Machine-learning estimates, not calculations

We ran estimated r2SCAN+rVV10 on the interface between Mo(110) and monoclinic tungsten trioxide-structured WO3(010) (remark: this method failed a lab check: a work of adhesion's change between two substrates) and found that its reversible work per unit area to separate the interface into two free surfaces is 1.95 J m-2.
When an I4/mcm CuAl2(110)/P21/m V2O5(001) stack is calculated with estimated r2SCAN+rVV10 (remark: this method failed a lab check: work of separation), the work per unit area to separate the interface into two free surfaces is 2.59 J m-2.